Values estimated by a neural network (not calculations)

* Sn (110) contact on Ga₂Te₅ (101): ML-r2SCAN+rVV10 with HSE06 band edges (remark: this method failed a lab check) n-SBH 0.73 eV
* Ag (100) contact on NdAlO₃ (011̄2), coincidence cell 2: ML-r2SCAN+rVV10 with HSE06 band edges (remark: this method failed a lab check; 4f levels left out) n-SBH 2.72 eV